Predictions of a model fitted to DFT (not simulated directly):

Calculations on a Cl_O center in cubic ordered BaHf0.5Ti0.5O3 (Fm-3m) with ML-HSE06 (remark: further charges may be stable) yield a (+1/0) CTL above the VBM of 3.7 eV.
Calculations on amorphous Al0.66Si0.26Y0.08O1.63 with ML-HSE06 (remark: a learned potential made the glass) yield a predicted E_gap (incl. tail states) of 5.5 eV.
Calculations on rhombohedral La2FeAlO6 (R32) with ML-HSE06, on the structure from r2SCAN yield a high-frequency dielectric constant (HSE06) of 4.7.
Calculations on cubic BaTi4P12 (Im-3) with ML-r2SCAN, quasi-harmonic to first order yield a r²SCAN orientation-averaged coefficient of linear thermal expansion at 300 K of 10 ×10⁻⁶ K⁻¹.
With ML-r²SCAN, we obtain for tetragonal Pd5ZnO (P4/mmm) an ω_p of 3.8 eV.
Calculations on amorphous Ge0.32Bi0.27Ba0.25Ga0.16O1.535 with ML-r2SCAN with HSE06's shift (remark: a learned potential made the glass; this method failed a lab check) yield a predicted optical band gap (Tauc) of 3.8 eV.
Calculations on Ca2Y5UBS7 (P3m1) with ML-r²SCAN yield a formation energy per atom of -2.0 eV/atom.
With ML-r2SCAN+rVV10, we obtain for orthorhombic Pd3Te2(010) on a hexagonal CdS(10-10) substrate (remark: this method failed a lab check) a W_sep of 0.9 J m⁻².
With ML-r²SCAN, we obtain for V4Ag3SbO14 (Pnna) an electron band mass of 6 mₑ.
With ML-r2SCAN+rVV10, we obtain for rhombohedral K3La4InTe8 (R-3m) (temperature: 300) a direction-averaged phonon thermal conductivity of the isotopically pure crystal at 300 K from the Boltzmann transport equation with r2SCAN of 1.3 W/m·K.
Calculations on amorphous Al0.48Si0.25La0.19Sc0.08O1.625 with ML-r²SCAN (remark: a learned potential made the glass) yield a predicted E_gap (incl. tail states) of 4.3 eV.
Calculations on CaTi3N4 (I4/mmm) with ML-r²SCAN yield a B_0 of 237 GPa.
With ML-r²SCAN, we obtain for a crystalline Y3Ti gate on a-Al2O3, interfacial oxygen 7 nm⁻² (remark: a learned potential made the glass; this method failed a lab check) an eWF of 3.1 eV.
Calculations on a Cs_Ba center in palmierite-type Ba3V2O8 with ML-HSE06 (remark: further charges may be stable) yield an acceptor ionization energy (0/-1) of 0.7 eV.
Calculations on the 6H-SiC(0001)/SrGe interface with ML-r2SCAN with HSE06 band edges (remark: this method failed a lab check) yield a Schottky barrier height for electrons of 0.5 eV.
Calculations on Ga2MoWN6 (Cc) with ML-r2SCANh (remark: without LO-TO splitting) yield a top zone-centre optical mode of 1082 cm⁻¹.
Calculations on R-3c LaCuO3(01-12) on P3m1 CuScS2(11-20) with ML-r2SCAN+rVV10 with HSE06 band edges (remark: this method failed a lab check) yield a Schottky barrier height for electrons of 1.3 eV.
Calculations on GaTi on amorphous SiO2 with ML-r²SCAN (remark: a learned potential made the glass; this method failed a lab check) yield an eWF of 4.2 eV.
With ML-HSE06, we obtain for InAuSe2 (P2/m) a predicted band gap of 1.4 eV.
With ML-r²SCAN, we obtain for the (0001) face of rhombohedral SrYO2 (R-3m) a work function of 3.3 eV.
Calculations on Ni(111) on top of ZnO(10−10) with ML-r2SCAN+rVV10 with HSE06 band edges yield a Schottky barrier height for electrons of 0.3 eV.
Calculations on Pt(111) on top of Sr2TiO4(001) with ML-r2SCAN+rVV10 (remark: this method failed a lab check) yield a W_sep of 1.2 J m⁻².
With ML-r2SCAN+rVV10 with HSE06 band edges, we obtain for X1-La2SiO5(10-1) on top of cuprite Cu2O(111) a valence band offset of La2SiO5 with respect to Cu2O of -2.4 eV.
Calculations on the Ti_Cu–Cu_Ti double antisite in orthorhombic Ti12ZnCu2Pd10 (Immm) (charge: 0) with ML-r²SCAN yield a defect formation energy E_form of a closely spaced antisite pair of 0.4 eV.
With ML-r2SCAN with HSE06 band edges, we obtain for the ZnO(10-10)/Y3Si5 interface (remark: this method failed a lab check) a Schottky barrier height for electrons of -0.4 eV.
Calculations on Al vacancy in Al3GaN4 (Cm) with ML-HSE06 (remark: further charges may be stable) yield a (+1/0) CTL above the VBM of 1.4 eV.
With ML-r²SCAN, we obtain for monoclinic WFe3Si2 (P2_1/m) a B_0 of 196 GPa.
With ML-r2SCAN+rVV10, we obtain for fcc Au(110) on a tetragonal SnO2(110) substrate, fit 2 (remark: this method failed a lab check) a W_sep of 1.2 J m⁻².
With ML-r2SCAN+rVV10, we obtain for amorphous B0.35C0.57N0.08 (2.743 g/cc) (remark: a learned potential made the glass) a modulus of elasticity in tension of 426 GPa.
With ML-r²SCAN, we obtain for PrHfMg (P63mc) a room-temperature resistivity of 94 micro-ohm cm.
Calculations on amorphous Ni0.88P0.12 with ML-r²SCAN (remark: a learned potential made the glass) yield a mass density ρ_m of 8.5 g/cc.
Calculations on cubic Co2Ga (Fm-3m) with ML-r2SCAN, from the Fermi surface yield an average plasma frequency of 7.0 eV.